## non-crystalline Si46Ag39Te15
ML-r²SCAN with HSE06's shift results
remark: a learned potential made the glass; this method failed a lab check
predicted optical band gap Eg from the Tauc plot: 0.72 eV

## non-crystalline Te55Ga45
ML-r²SCAN+D3 results
remark: a learned potential made the glass
predicted band gap Eg excluding band-tail states: 1.40 eV